Estimated by a model fitted to DFT

Fd-3m ZnAl2O4(110) on F-43m SiGe(110) / surrogate r²SCAN+rVV10 / work of separation 1.6 J/m²
Hf(0001) [P6_3/mmc]/SiS2(100) [Ibam] junction / surrogate r²SCAN+rVV10 (remark: this method failed a lab check: work of separation) / work of separation 2.4 J/m²
MoO2(101) [P4_2/mnm]/SiO2(10-10) [P3_221] junction / surrogate r²SCAN+rVV10 (remark: this method failed a lab check: work of separation) / work of separation 3.9 J/m²
TbZn(110) [Pm-3m]/Hf5Ge3(10-10) [P6_3/mcm] junction / surrogate r²SCAN+rVV10 / work of separation 3 J/m²